# Estimates from a network trained on simulations for materials that may not exist

YIr₂/SiGe(110) Schottky contact by ML-r2SCAN with HSE06 band edges (remark: this method failed a lab check) -> hole barrier 0.35 eV
La₂Sn₅/Si(110) Schottky contact by ML-r2SCAN with HSE06 band edges (remark: this method failed a lab check) -> hole barrier 0.52 eV
Nb₅Si₃/Ge(111) Schottky contact by ML-r2SCAN with HSE06 band edges (remark: this method failed a lab check) -> hole barrier 0.09 eV
CaAg/AlGaN₂(0001) Schottky contact by ML-r2SCAN with HSE06 band edges (remark: this method failed a lab check) -> hole barrier 2.88 eV
MgIn/ZnS(001) Schottky contact by ML-r2SCAN with HSE06 band edges (remark: this method failed a lab check) -> hole barrier 2.42 eV
VB on Si(111) by ML-r2SCAN with HSE06 band edges (remark: this method failed a lab check) -> hole barrier 0.57 eV
ScCu on Si(001), with segregated Ir by ML-r2SCAN with HSE06 band edges (remark: this method failed a lab check) -> hole barrier 0.95 eV
MgGa2 on Ge(110) by ML-r2SCAN with HSE06 band edges (remark: this method failed a lab check) -> hole barrier 0.06 eV
NiSb2 on Si(111), with segregated Hf by ML-r2SCAN with HSE06 band edges (remark: this method failed a lab check) -> hole barrier 0.65 eV
YPd3 on SiGe(110) by ML-r2SCAN with HSE06 band edges (remark: this method failed a lab check) -> hole barrier 0.31 eV
PdCu on AlGaAs2(001) by ML-r2SCAN with HSE06 band edges (remark: this method failed a lab check) -> hole barrier 0.77 eV
MoP on Ge(111) by ML-r2SCAN with HSE06 band edges (remark: this method failed a lab check) -> hole barrier 0.05 eV
Er₅Si₃/ZnO(000-1) Schottky contact by ML-r2SCAN with HSE06 band edges (remark: this method failed a lab check; 4f levels left out) -> hole barrier 2.66 eV
LuSi/ZnO(10-10) Schottky contact by ML-r2SCAN with HSE06 band edges (remark: this method failed a lab check) -> hole barrier 2.85 eV
Hf2Au on 4H-SiC(0001) by ML-r2SCAN with HSE06 band edges (remark: this method failed a lab check) -> hole barrier 1.95 eV
NbAu₂/InGaAs₂(001) Schottky contact by ML-r2SCAN with HSE06 band edges (remark: this method failed a lab check) -> hole barrier 0.53 eV